Rough figures, taken from calculations and perturbed at random

Calculations on a pair made of Hf substituting for Al and Y substituting for Al in alpha-Al2O3 with approximate HSE06 hybrid DFT yield a pairing energy ((Hf_Al-Y_Al)^× from Hf_Al^× + Y_Al^×, positive if bound) of 0.12 eV. With approximate HSE06 hybrid DFT, we obtain for Ti on Hf's site next to Y on Zr's site in HfZrO4 (Pc) (an ordered alloy) a pairing energy (neutral pair from neutral constituents, positive if bound) of 0.34 eV. Calculations on a pair made of Ge substituting for Si and Ti substituting for Si in β-N4Si3 with approximate HSE06 hybrid DFT yield a pairing energy (neutral pair from neutral constituents, positive if bound) of -0.1 eV. Calculations on a pair made of Hf substituting for Al and Hf substituting for Al in rhombohedral AlLaO3 (R-3c) with approximate HSE06 hybrid DFT yield a pairing energy ((Hf_Al-Hf_Al)^•• from Hf_Al^• + Hf_Al^•, positive if bound) of -0.13 eV. With approximate HSE06 hybrid DFT, we obtain for a pair made of C substituting for O and F substituting for O in ferroelectric orthorhombic HfO2 (remark: the host may rearrange around C_O–F_O(+5); C_O–F_O(+5) may not be converged; the host may rearrange around C_O(+4)) a pairing energy ((C_O-F_O)^••••• from C_O^•••• + F_O^•, positive if bound) of -0.16 eV. With approximate HSE06 hybrid DFT, we obtain for a pair made of As substituting for Ge and F substituting for O in argutite (GeO2) a pairing energy (n-type limit, EF = Ec, positive if bound) of 1.23 eV. With approximate HSE06 hybrid DFT, we obtain for Zn on In's site next to a vacancy of P in zinc-blende InP (F-43m) a pairing energy ((Zn_In-V_P)^•• from Zn_In′ + V_P^•••, positive if bound) of 1.58 eV. Calculations on a pair made of Be substituting for Si and O substituting for C in 4H-CSi with approximate HSE06 hybrid DFT yield a pairing energy ((Be_Si-O_C)^× from Be_Si′′ + O_C^••, positive if bound) of 3.58 eV. Calculations on a pair made of La substituting for Zr and La substituting for Zr in tetragonal O4SiZr (I4_1/amd) with approximate HSE06 hybrid DFT yield a pairing energy ((La_Zr-La_Zr)′ from La_Zr′ + La_Zr^×, positive if bound) of 0.36 eV. With approximate HSE06 hybrid DFT, we obtain for Sn on Si's site next to interstitial N in diamond cubic Si (Fd-3m) a pairing energy ((Sn_Si-N_i)^• from Sn_Si^× + N_i^•, positive if bound) of 0.25 eV. With approximate HSE06 hybrid DFT, we obtain for a pair made of Sb substituting for Sn and H at an interstitial site in cassiterite (O2Sn) a pairing energy (p-type limit, EF = Ev, positive if bound) of -0.76 eV. Calculations on a pair made of Ge substituting for Ga and Zr substituting for Ga in β-Ga2O3 (C2/m) with approximate HSE06 hybrid DFT yield a pairing energy (n-type limit, EF = Ec, positive if bound) of -0.18 eV. With approximate HSE06 hybrid DFT, we obtain for a pair made of C substituting for O and Ti substituting for Zr in monoclinic O2Zr (P2_1/c) (remark: the host may rearrange around C_O–Ti_Zr(+6); C_O–Ti_Zr(+6) may not be converged; C_O(+6) may not be converged; the host may rearrange around Ti_Zr(+2)) a pairing energy (Fermi level at the host's own trapped hole's level, positive if bound) of 0.84 eV. Calculations on a pair made of Al substituting for Ga and Be substituting for Ga in alpha-GaN with approximate HSE06 hybrid DFT yield a pairing energy ((Al_Ga-Be_Ga)^× from Al_Ga^× + Be_Ga^×, positive if bound) of 0.49 eV. With approximate HSE06 hybrid DFT, we obtain for a pair made of C substituting for O and Na at an interstitial site in α-quartz O2Si (P3_221) a pairing energy ((C_O-Na_i)^× from C_O′ + Na_i^•, positive if bound) of 1.77 eV. Calculations on B on Al's site next to Li on Al's site in wurtzite AlN (P63mc) with approximate HSE06 hybrid DFT (remark: the host may rearrange around B_Al–Li_Al(+1)) yield a pairing energy ((B_Al-Li_Al)^• from B_Al^• + Li_Al^×, positive if bound) of 0.57 eV. With approximate HSE06 hybrid DFT, we obtain for the B–vacancy pair in Ge-I a pairing energy ((B_Ge-V_Ge)′ from B_Ge′ + V_Ge^×, positive if bound) of 0.1 eV. Calculations on a pair made of Na substituting for Sr and a Sr vacancy in tetragonal O3SrTi with approximate HSE06 hybrid DFT (remark: sensitive to the host's soft mode; the perfect host can distort, which the reference lacks; the host may rearrange around Na_Sr–v_Sr(0); the host may rearrange around v_Sr(0)) yield a pairing energy ((Na_Sr-V_Sr)^× from Na_Sr′ + V_Sr^× + h⁺, positive if bound) of 0.56 eV. With approximate HSE06 hybrid DFT, we obtain for a pair made of Te substituting for P and a Ga vacancy in zinc blende GaP (F-43m) (remark: v_Ga can rearrange into a lower defect) a pairing energy ((Te_P-V_Ga)′′ from Te_P^• + V_Ga′′′, positive if bound) of 1.98 eV. Calculations on a pair made of S substituting for As and Se substituting for As in ZB AsGa with approximate HSE06 hybrid DFT yield a pairing energy (p-type limit, EF = Ev, positive if bound) of -0.4 eV.